These calculated values have been blurred a little, so none is exact.

Note on MoSTe on HfSe2 (remark: unreliable, as it has next to no gap; this method failed a lab check: barrier for holes): valence band offset E_v(HfSe₂) − E_v(MoSTe) with approximate r²SCAN+rVV10 with HSE06 band edges is about -1.26 eV.
Modelling the complex formed by a Cl dopant on an O site and an Y dopant on an Al site (Cl_O–Y_Al) in alpha-Al₂O₃ (R3̄c) with approximate r²SCAN, one finds that the energy of the lowest-lying structure found with net charge +1 and pair distance 4.16 Å, referenced to the closest pair is 0.4 eV.
Using approximate r²SCAN, we find that the transition level ε(2+/+) measured from the VBM for the complex formed by a substitutional S dopant and interstitial C (S_C–Cᵢ) in cubic diamond (C) is -0.12 eV.
If approximate HSE06 is used for the complex formed by an Al dopant on a Ga site and a Mg dopant on a Ga site (Al_Ga–Mg_Ga) in hexagonal GaN, the resulting binding energy E_b for neutral defects (isolated defects minus complex) is -0.40 eV.
Result for the Cu interstitial at the interface between Ge and the Si(001) substrate (1.69×10¹⁴ atoms/cm²) (remark: another sort of site lies lower), approximate r²SCAN level, partitioning energy (bulk Ge minus bulk Si): about 0.58 eV.
With the approximate HSE06 functional, the transition level ε(0/-) measured from the VBM for In on Hf's site next to Sr on Hf's site in monoclinic HfO2 (P21/c) (remark: the host may rearrange around In_Hf–Sr_Hf(0); the host may rearrange around In_Hf–Sr_Hf(-1)) works out to 0.56 eV.
System: C on As's site next to a vacancy of As in zinc-blende AlAs (F-43m); functional: approximate r²SCAN; metastable transition level ε(0/-) measured from the VBM: 1.9 eV.
Result for C interstitial migration in zircon-type HfSiO₄ (q = -2), approximate r²SCAN level, E_m (3D, upper bound): 1.6 eV.
Question: For Cl on S's site next to a vacancy of S in zinc-blende ZnS (F-43m), what is the binding energy E_b for Cl_S⁺ + V_S⁰ → (Cl_S–V_S)⁺ (isolated defects minus complex) in approximate r²SCAN? Answer: about 0.1 eV.
For the GaP/Si(001) heterojunction with Na incorporated interstitially at the interface (1.69×10¹⁴ atoms/cm²), the dopant segregation energy (interface minus Si bulk) at the approximate r²SCAN level of theory is 0.03 eV.
In this work, the binding energy E_b for neutral defects (isolated defects minus complex) for Zn on Ga's site next to interstitial Li in zinc-blende GaAs (F-43m) at the approximate HSE06 level is 1.80 eV.
In the case of H interstitial migration in β-Si₃N₄ (q = +1), the E_m along [0 0 1] from approximate r²SCAN is about 1.1 eV.
In this work, the band offset shift (GaAs − Ge) for the GaAs/Ge(110) heterojunction with O incorporated interstitially at the interface (1.46×10¹⁴ atoms/cm²) at the approximate HSE06 level is 0.05 eV.
If approximate r²SCAN is used for the complex formed by a substitutional B dopant and interstitial Si (B_Si–Siᵢ) in Si-I, the resulting metastable transition level ε(0/-) measured from the VBM is about 0.81 eV.
The approximate r²SCAN result for the bulk-to-interface segregation energy ΔE_seg (In₀.₅Ga₀.₅P bulk reference) of interfacial Be occupying Ga or In lattice sites in the In₀.₅Ga₀.₅P/GaAs(001) heterostructure (0.78×10¹⁴ atoms/cm²) is -0.12 eV.
The predicted ΔE (interface interstitial minus main interface site) for Al₀.₂₅Ga₀.₇₅As on GaAs(001) with Cu incorporated interstitially at the interface (1.56×10¹⁴ atoms/cm²), using approximate HSE06, is -0.07 eV.
Within the approximate r²SCAN approximation, the bulk-to-interface segregation energy ΔE_seg (Si₀.₅Ge₀.₅ bulk reference) for the Si₀.₅Ge₀.₅/Si(110) heterojunction with Cu incorporated interstitially at the interface (1.19×10¹⁴ atoms/cm²) (remark: the alloy is an ordered stand-in) takes the value about -0.2 eV.
For a Mo₅Si₃/Si(111) stack, with Er segregation (remark: this method failed its lab check; 4f levels left out), the Schottky barrier to the conduction band at the approximate r²SCAN with HSE06 band edges level of theory is -0.01 eV.
